Output of a DFT surrogate for materials that may not exist.

With ML-r2SCAN shifted to the HSE06 gap, we obtain for LiBi2SbO6 in R3 an Abbe's number of 22.5.
With ML-r2SCAN+rVV10, we obtain for NH4(HF)3F in R3c a tensile modulus of 18.3 GPa.
Calculations on TlIF in P21/c with ML-r2SCAN+rVV10 yield a volumetric mass density of 6.72 g/cm3.
Calculations on BaSn(GaO3)2 in R-3 with ML-r2SCAN yield a θD (from mean phonon frequency) of 662 K.